Predictions of a model fitted to DFT for possibly hypothetical materials (not simulated directly).

Compound	Method	Electron barrier [eV]
Ir(001) on NaF(110) (rock salt structure)	ML-r²SCAN+rVV10 with HSE06 band edges	4.0